# Output of a DFT surrogate for real and hypothetical materials (not calculations)

Calculations on CaNiRhSn in F4̄3m, cubic with ML-r2SCAN yield a sunlight absorbed by an opaque piece of 43.5 %.
Calculations on Hf2Ni2Fe2ZnAl in P-4m2 with ML-r2SCAN yield a sunlight absorbed by an opaque piece of 45.3 %.